- amorphous Hf49Si29Zr22 oxide: ML-r2SCAN with HSE06's shift (remark: a learned potential made the glass; this method failed a lab check) predicted Tauc-plot optical bandgap 5.52 eV